Rough figures, taken from calculations and perturbed at random

According to approximate HSE, interstitial Cr (Cr_i) diffusion in monoclinic InGaZnO4 [P2/m, monoclinic] (ordered crystalline, triply positive, unpaired electrons: 3) (remark: r2SCAN's barrier changed by +0.41 eV from the smaller supercell to the larger, so it may not be converged in the cell's size) has a migration energy (Em) parallel to [0 1 0] of 1.48 eV.
At the approximate r²SCAN level, Al migration by the interstitial mechanism in Y2O3 [Ia-3] (bixbyite, charge +1) shows an E_mig for 3D diffusion of 0.51 eV.
At the approximate r²SCAN level, interstitial Mo (Mo_i) diffusion in orthorhombic YF3 [Pnma, orthorhombic] (orthorhombic, doubly positive, unpaired electrons: 2) shows a migration energy (Em) parallel to [0 1 0] of 1.49 eV.
According to approximate r²SCAN, interstitial Mn (Mn_i) diffusion in cubic InP [F-43m, cubic] (zinc-blende, doubly positive, unpaired electrons: 5) has an E_mig for 3D diffusion of 1.59 eV.
According to approximate r²SCAN, In-vacancy-assisted migration of In-site Zn in cubic In2O3 [Ia-3, cubic] (bixbyite, net charge -4) (remark: The guest and the vacancy have formal charges of one sign, so they may repel, and be kept together only by the definition) has an E_mig for 3D diffusion of 2.14 eV.
According to approximate r²SCAN, Ga-vacancy-assisted migration of Ga-site In in cubic GaSb [F-43m, cubic] (zinc-blende, triply negative) has an E_mig for 3D diffusion of 1.63 eV.
At the approximate HSE level, interstitial Mn (Mn_i) diffusion in cubic ZnSe [F-43m, cubic] (zinc-blende, singly positive, unpaired electrons: 4) shows an E_mig for 3D diffusion of 0.4 eV.
At the approximate r²SCAN level, Ar migration by the interstitial mechanism in GaN [P63mc] (wurtzite, charge 0) shows a migration barrier within the (0 0 1) plane of 0.94 eV.
According to approximate HSE, C-vacancy-assisted migration of C-site N in cubic C [Fd-3m, cubic] (diamond-cubic, net charge 0, unpaired electrons: 1) has an E_mig for 3D diffusion of 5.74 eV.
According to approximate r²SCAN, Co-vacancy-assisted migration of Co-site Nb in hexagonal Co [P63/mmc, hexagonal] (hcp) has an E_mig for 3D diffusion of 1.23 eV.
At the approximate r²SCAN level, Ta-vacancy-assisted migration of Ta-site Mn in hexagonal TaN [P-6m2, hexagonal] (WC-type) shows a migration barrier within the (0 0 1) plane of 3.14 eV.
At the approximate r²SCAN level, Ge migration by the interstitial mechanism in Al2O3 [R-3c] (corundum, charge 0) shows a migration barrier within the (0 0 1) plane of 2.14 eV.